{"compound": "Zr3Tl on amorphous ZrO2", "method": "ML-r²SCAN", "remark": "a learned potential made the glass", "work per unit area to separate the interface without relaxation [J/m²]": 3.19}
{"compound": "largely disordered LaY/amorphous ZrO2, with 4.5 interfacial O atoms per nm²", "method": "ML-r²SCAN", "remark": "a learned potential made the glass", "work per unit area to separate the interface without relaxation [J/m²]": 4.77}
{"compound": "crystalline ZrAlN2/amorphous HfO2", "method": "ML-r²SCAN", "remark": "a learned potential made the glass", "work per unit area to separate the interface without relaxation [J/m²]": 2.99}
{"compound": "AuBe/amorphous Al2O3", "method": "ML-r²SCAN", "remark": "a learned potential made the glass", "work per unit area to separate the interface without relaxation [J/m²]": 2.15}
{"compound": "HfPd/amorphous HfO2", "method": "ML-r²SCAN", "remark": "a learned potential made the glass", "work per unit area to separate the interface without relaxation [J/m²]": 3.28}
{"compound": "crystalline Nb3ZrN4/amorphous ZrO2, with 2 interfacial O atoms per nm²", "method": "ML-r²SCAN", "remark": "a learned potential made the glass", "work per unit area to separate the interface without relaxation [J/m²]": 4.15}
{"compound": "Ta3Pb/amorphous HfO2", "method": "ML-r²SCAN", "remark": "a learned potential made the glass", "work per unit area to separate the interface without relaxation [J/m²]": 0.95}
{"compound": "largely disordered NiCd/amorphous SiO2", "method": "ML-r²SCAN", "remark": "a learned potential made the glass", "work per unit area to separate the interface without relaxation [J/m²]": 0.39}